Machine-learning estimates, not calculations

At the ML-r2SCAN+rVV10 level, the Si-terminated CoSi(111)/Ir(001) interface (remark: this method has passed no lab check, and failed one on pairs that react) shows an ideal work of separation of 5 J m-2. According to ML-r2SCAN+rVV10, a CoPt(001)/MgI$_{2}$(0001) junction (remark: this method failed a lab check: work of separation) has an ideal work of separation of 0.4 J m-2. According to ML-r2SCAN+rVV10, a ZrPtGe(001)/Co$_{2}$B(101) junction has an ideal work of separation of 3.9 J m-2. According to ML-r2SCAN+rVV10, a PaAs(100)/HfW$_{2}$(100) junction has an ideal work of separation of 3.1 J m-2. According to ML-r2SCAN+rVV10, F-43m GaAs(111)B on F-43m GaP(111)A has an ideal work of separation of 2.6 J m-2. According to ML-r2SCAN+rVV10, a WS$_{2}$(0001)/Rb$_{2}$PtS$_{2}$(011) junction has an ideal work of separation of 0.3 J m-2. At the ML-r2SCAN+rVV10 level, Fm-3m LaH2(110) on Fm-3m PtSn2(111) shows an ideal work of separation of 1.4 J m-2. At the ML-r2SCAN+rVV10 level, a LaZn(110)/Cu$_{3}$TaS$_{4}$(100) junction (remark: this method failed a lab check: work of separation) shows an ideal work of separation of 1.5 J m-2. According to ML-r2SCAN+rVV10, a Ti$_{2}$AlN(0001)/PdHg(110) junction has an ideal work of separation of 3.7 J m-2. At the ML-r2SCAN+rVV10 level, a WSi$_{2}$(110)/Ba$_{2}$Bi$_{2}$O$_{5}$(10-1) junction (remark: this method failed a lab check: work of separation) shows an ideal work of separation of 1.3 J m-2. According to ML-r2SCAN+rVV10, an YAg(110)/TaP(103) junction has an ideal work of separation of 2.5 J m-2. At the ML-r2SCAN+rVV10 level, P63/mmc Ti2AlN(0001) on Im-3m Cs(111) shows an ideal work of separation of 0.9 J m-2. At the ML-r2SCAN+rVV10 level, a PdCoO$_{2}$(01-15)/AlInP$_{2}$(100) [zincblende (110)] junction (remark: this method failed a lab check: work of separation) shows an ideal work of separation of 1.9 J m-2. At the ML-r2SCAN+rVV10 level, Pm-3m MgAu(110) on P63/mcm Zr5Si3(10-11) shows an ideal work of separation of 2.3 J m-2. According to ML-r2SCAN+rVV10, a Ni$_{2}$Si(001)/Li(110) junction has an ideal work of separation of 2.7 J m-2. According to ML-r2SCAN+rVV10, a CoSn(0001)/IrO$_{2}$(101) junction has an ideal work of separation of 3 J m-2. At the ML-r2SCAN+rVV10 level, a Sc$_{3}$InN(100)/YSb(100) junction shows an ideal work of separation of 2.4 J m-2. At the ML-r2SCAN+rVV10 level, the Sc-terminated ScB$_{2}$(0001)/Ag(001) interface (remark: this method has passed no lab check, and failed one on pairs that react) shows an ideal work of separation of 2.8 J m-2. According to ML-r2SCAN+rVV10, a La$_{2}$BiO$_{2}$(103)/ScAs(100) junction has an ideal work of separation of 1.1 J m-2. At the ML-r2SCAN+rVV10 level, an IrSi(010)/Cr(111) junction shows an ideal work of separation of 4 J m-2. According to ML-r2SCAN+rVV10, Fm-3m Ni(100) on F-43m NiMnSb(110) has an ideal work of separation of 3.5 J m-2. At the ML-r2SCAN+rVV10 level, a SrHCl(001)/LaYO$_{3}$(001) junction shows an ideal work of separation of 0.6 J m-2. According to ML-r2SCAN+rVV10, a FeSi$_{2}$(010)/KH(100) junction has an ideal work of separation of 1 J m-2. According to ML-r2SCAN+rVV10, a Pt$_{2}$Te$_{3}$(0001)/Nb$_{3}$Se$_{4}$(10-10) junction has an ideal work of separation of 0.9 J m-2.